README: all listed values are machine-learned estimates of what the stated method would give and should not be cited as calculations or measurements. Some random noise has been added.

Question: For a zinc self-interstitial paired with an oxygen interstitial in zinc-blende ZnS (F-43m, no. 216), what is the binding energy of the complex for neutral defects (energy released on pairing) in ML-hybrid DFT (HSE06)? Answer: about 3.4 eV.
The table lists the ML-hybrid DFT (HSE06) binding energy (positive if they attract) (between neutral defects) for Cd_Zn-H_i in zincblende ZnTe as 1.2 eV.
Turning to zirconium replacing tin neighboring interstitial zirconium in rutile tin dioxide (P4₂/mnm), the ML-hybrid DFT (HSE06) pair binding energy (positive means attraction) for neutral pair from neutral constituents amounts to 1.0 eV.
The complex binding energy (energy released on pairing) for neutral pair from neutral constituents for the (Pd_i–C_O) defect complex in bixbyite In2O3 (#206), according to ML-hybrid DFT (HSE06), is 2.54 eV.
For a Pt(Mg)-In(Mg) pair in magnesium monoxide (MgO), we find the ML-hybrid DFT (HSE06) binding energy of the complex (isolated defects minus complex) for neutral defects to be about 1.7 eV.
Here the binding energy (neutral defects, energy cost of separating the pair) for a manganese–sodium defect pair (Mn(i)–Na(i)) in beta-Ga2O3 (C2/m) is given by ML-hybrid DFT (HSE06) as about 0.9 eV.
In this work, the complex binding energy for neutral defects (positive = bound) for an interstitial Pt atom adjacent to an interstitial Sc atom in rock-salt magnesium oxide at the ML-hybrid DFT (HSE06) level is 3.8 eV.
Density functional theory with ML-hybrid DFT (HSE06) puts the binding energy (neutral defects, > 0 is attractive) for a defect pair of carbon replacing oxygen and tellurium replacing oxygen in cubic indium oxide at 1.3 eV.
For the pair binding energy (neutral pair from neutral constituents, positive = bound) for a complex of chlorine at an interstitial site and sodium at an interstitial site (Cl_i–Na_i) in gallium phosphide GaP, the ML-hybrid DFT (HSE06) value is 1.6 eV.
Evaluating the complex binding energy (isolated defects minus complex) for neutral pair from neutral constituents for an interstitial Sc atom paired with substitutional Y on the Hf site in monoclinic hafnium oxide with ML-hybrid DFT (HSE06) gives 5.72 eV.
The ML-hybrid DFT (HSE06) functional places the binding energy (positive if they attract) (between neutral defects) for As on W's site next to interstitial Mn in 2H-WS2 (P63/mmc) at about 2.3 eV.
The short answer is that the ML-hybrid DFT (HSE06) E_bind (positive if bound) for neutral pair from neutral constituents for Ba on the Si site next to Sb on the N site (Ba_Si–Sb_N) in beta-Si₃N₄ is 6.0 eV.
Going by ML-hybrid DFT (HSE06), the binding energy E_b for neutral pair from neutral constituents (positive if bound) for Ru on Ga's site next to interstitial F in CuAu-I ordered InGaAs2 (P-4m2, an ordered alloy) should be 1.43 eV.
In the ML-hybrid DFT (HSE06) description of Sc on Ti's site next to Ta on Ti's site in rutile TiO2 (P42/mnm), the binding energy (positive if they attract) (between neutral defects) is 3.3 eV.
With exchange and correlation described by ML-hybrid DFT (HSE06), the binding energy Eb (energy cost of separating the pair) for neutral pair from neutral constituents for Fe on Zr's site next to Ti on Hf's site in HfZrO4 (Pc, an ordered alloy) is 0.8 eV.
Applied to substitutional sulfur on the oxygen site next to substitutional vanadium on the hafnium site in monoclinic hafnium oxide (P2₁/c), ML-hybrid DFT (HSE06) gives the pair binding energy (isolated defects minus complex) for neutral pair from neutral constituents as 0.73 eV.
The ML-hybrid DFT (HSE06) Eb for neutral defects (positive if bound) for the C_In-Y_In complex in bixbyite diindium trioxide is 0.6 eV.
In the ML-hybrid DFT (HSE06) description of La on Ga's site next to O on P's site in zinc-blende GaP (F-43m), the association energy (neutral pair from neutral constituents, > 0 is attractive) is 2.06 eV.
